Machine-learning estimates, not calculations

ML-HSE06 predicts that a nearest-neighbor pair of Ti replacing a Hf atom and Lu in place of one Hf atom in polar orthorhombic HfO2 (remark: shallow levels aren't counted) has a -1/-2 thermodynamic level (from VBM) of 3.94 eV.
ML-estimated r2SCAN predicts that interstitial He atoms, q = 0 in CdTe [F-43m] (zinc-blende) has a long-range migration barrier of 0.59 eV.
ML-r2SCAN predicts that Lu on interstitial sites [+3] in 4H-SiC has an energy barrier for diffusion (excluding formation) of 2.36 eV.
estimated HSE06 predicts that vacancy-mediated Ta diffusion in GaSb [F-43m] (zinc-blende, on Ga's site, paired with a vacancy of Ga, charge +2) has a migration enthalpy of 1.89 eV.
ML-predicted HSE06 predicts that a Mg_Ga substitution next to Na substituting for Ga in beta-Ga2O3 [C2/m] (remark: shallow levels aren't counted) has a +1/0 charge-state transition energy above the VBM of 0.71 eV.
ML-predicted HSE06 predicts that a single Ga atom replacing Hf adjacent to the Co interstitial in Hf0.5Zr0.5O2 in hafnia's polar orthorhombic form, with Hf and Zr in alternate (001) planes has a binding energy of the complex formed via Ga_Hf(-1) + Co_i(0) → Ga_Hf–Co_i(-1) of 0.58 eV.
ML-HSE06 predicts that Ge interstitial [+1] in silicon has a migration barrier of 1.01 eV.
estimated HSE06 gives the 1NN complex of Hf occupying one Si site with an extra C atom between lattice sites in beta-Si3N4 a complex binding energy, Hf_Si(0) + C_i(+2) → Hf_Si–C_i(+2) of 0.62 eV.
ML-HSE06 predicts that one Sn atom in place of a host In atom immediately neighbouring interstitial Na in bixbyite In2O3 has a binding energy at E_F = the host's own trapped hole's level of -0.34 eV.
ML-estimated HSE06 gives an interstitial K atom adjacent to an interstitial Na atom in BN [F-43m] (remark: shallow levels aren't counted) a depth of the +2/+1 level below the CBM of 1.21 eV.
ML-HSE06 gives a single O atom replacing Ge as a nearest neighbour of substitutional C on the Ge site in diamond-cubic Ge (remark: shallow levels aren't counted) a transition level for 0/-1 relative to the VBM of 0.63 eV.
estimated HSE06 gives the Li_Ga-Te_As pair in zinc-blende GaAs (remark: shallow levels aren't counted) a (0/-1) level measured from the valence band maximum of 0.07 eV.
ML-estimated HSE06 gives La on the Hf site next to a vacancy on the Hf site in HfSiO4 [I41/amd] a complex binding energy, La_Hf(-1) + v_Hf(+1) → La_Hf–v_Hf(0) of 0.91 eV.
ML-HSE06 predicts that the Ba_W-Sn_W pair in bulk 2H-WS2 has a binding energy (positive if they attract) (Ba_W(-1) + Sn_W(-2) → Ba_W–Sn_W(-3)) of -0.21 eV.
ML-predicted r2SCAN predicts that Pd(i) in charge state 0 in ZnTe [F-43m] (zinc-blende) has a diffusion barrier of 0.4 eV.
ML-predicted HSE06 predicts that the P_N-Ta_Al complex in 2H-AlN has a binding energy with pair and constituents neutral of 0.62 eV.
ML-estimated HSE06 gives Fe on Al's site next to Ta on Al's site in α-Al2O3 a fixed-charge binding energy for Fe_Al(-1) + Ta_Al(-1) → Fe_Al–Ta_Al(-2) of 0.91 eV.
ML-HSE06 gives a single Ni interstitial next to Mg at a site normally held by Zr in zircon, ZrSiO4 a complex binding energy, Mg_Zr(-2) + Ni_i(0) → Mg_Zr–Ni_i(-2) of 0.46 eV.
ML-HSE06 gives Se_O bound to a nearest-neighbour O vacancy carrying total charge -2 in ZrO2 [P21/c] (monoclinic) a migration barrier of 3.25 eV.
ML-predicted r2SCAN gives diffusing Ta interstitials in the +3 charge state in ZnSe [F-43m] (zinc-blende) a migration barrier of 1.32 eV.
ML-HSE06 predicts that the first-neighbour pair formed by a single B atom replacing Si and substitutional Hf on the Si site in α-quartz SiO2 [P3221] has a neutral binding energy of 0.52 eV.
ML-HSE06 predicts that the Ba_B–V_B complex [-4] in zinc-blende BAs has a migration barrier of 4.13 eV.
surrogate HSE06 gives a nearest-neighbor pair of substitutional Ti on the Ga sublattice and a S atom occupying a N site in hexagonal GaN (remark: shallow levels aren't counted) a transition level above valence band (+2/+1) of 2.01 eV.
ML-predicted r2SCAN gives vacancy-mediated Fe_Be (V_Be partner) carrying total charge -1 in BeO [P63mc] (wurtzite) an activation energy for migration of 2.15 eV.
surrogate HSE06 predicts that F on O's site next to Ge on Ti's site in anatase TiO2 has a binding energy of the neutral pair of 0.02 eV.
ML-r2SCAN predicts that interstitial W atoms in charge state +6 in zinc-blende ZnS has a migration energy of 2.18 eV.
surrogate HSE06 gives F substituting for O and La at a site normally held by Sn on neighbouring sites in rutile SnO2 [P42/mnm] a binding energy (attraction positive) for F_O(+1) + La_Sn(+1) → F_O–La_Sn(+2) of 0.37 eV.
ML-predicted r2SCAN predicts that interstitial C in charge state -2 in Si2N2O [Cmc21] (orthorhombic) has a migration barrier of 2.11 eV.
ML-predicted HSE06 gives N at a site normally held by O with a single B atom replacing La as its nearest neighbour in hexagonal La2O3 a stabilization energy of the pair in B_La(0) + N_O(+3) → B_La–N_O(+3) of 1.94 eV.
estimated r2SCAN gives Re_Ga bound to a nearest-neighbour Ga vacancy, q = -1 in GaP (zinc-blende) a migration barrier of 2.42 eV.
surrogate HSE06 gives a Ca atom occupying a Mo site next to Li at a Mo site in molybdenite (MoS2) [P63/mmc] an association energy for Ca_Mo(-1) + Li_Mo(0) → Ca_Mo–Li_Mo(-1) of 1.8 eV.
ML-r2SCAN gives interstitial Br diffusion in SnO [P4/nmm] (tetragonal, charge +1) a hopping barrier for long-range diffusion of 0.74 eV.